Estimates, from a fitted model

Each compound, then its ML-estimated static dielectric constant
Fe2O8S3: 7.1
AgH4N2O6RbS2 (P2_1): 5.7
Be0.4Mg0.6O: 9.2
BaHfSe3: 48.9
B2Ge2S8Sr: 9.5
K0.2Cs0.8AsO3: 7.4
LaO6SbSr2: 17.8
Bi2CoMnO6 (P2_1/c): 27.8
Sr3ZnO4: 13.1
O12SmSr3Ta3: 28.3
O7Si2SnSr2: 11.3
Ag3Te4V: 9.3
Ba2TbNb0.6Ta0.4Ce0.018O6.036: 38.6
B2Ba9Nb3O24Pr3: 24.3
H2Ni4O9Si2: 7.1
CoO7Pt2Sr2: 10.6
O7Pr2Pt2: 14.0
MnN3O6Rb: 6.2
Sr2LaTaO6: 29.4
F6SnSr: 5.2
ZrRuO4: 22.9
Cu3O6S: 8.6
Na1.46Ag0.54WO4: 9.8
Mg2As1.9P0.1O7: 8.2